Neither calculated nor measured, every value below is a machine-learned model's estimate of what the named method would find. Some random noise has been added.

As for one Ag atom in an interstitial position sitting between the ScB12 film and the Ge(110) surface (remark: an idealized interface), the minimum segregation energy (interface minus semiconductor interior, at the most favourable site) with estimated r2SCAN comes out at -2.0 eV.
Our estimated r2SCAN estimate of the bulk-to-interface transfer energy (dopant energy at the best interface site minus that in the semiconductor) for one vanadium atom in an interstitial position at the interface that Si(111) forms with Mg2La (remark: an idealized interface) is about -1.8 eV.
For reference, the estimated r2SCAN segregation energy (dopant energy at the best interface site minus that inside the semiconductor) for the ScGe/SiGe(001) heterointerface hosting the Nb_i defect (remark: an idealized interface) is about -1.3 eV.
Estimated r2SCAN | NiGe on Si(111) with the Cr_i defect at the interface (remark: an idealized interface) | segregation energy (negative when the best interface site is more stable than a site inside the semiconductor) | about -1.8 eV
When a single Cl interstitial at the interface of TaGe2 on Si(110) (remark: an idealized interface) is treated with estimated r2SCAN, the bulk-to-interface transfer energy (dopant energy at the best interface site minus that in the semiconductor) is about -3.5 eV.
The table lists the estimated r2SCAN segregation energy per atom (most stable interface position minus a position inside the semiconductor) for the Cu_i defect where Ni3Ge meets Si(110) (remark: an idealized interface) as -1.93 eV.
Q: What is the estimated r2SCAN interfacial dopant segregation energy for one Be atom in place of a host Ge atom at the interface that Ge(001) forms with Nb (remark: an idealized interface)? A: -0.5 eV.
Q: What is the estimated r2SCAN dopant segregation energy (best interface site relative to the semiconductor interior, negative if the interface is preferred) for a substitutional As atom at the boundary between Si(001) and a film of Sn (remark: an idealized interface)? A: about -0.6 eV.
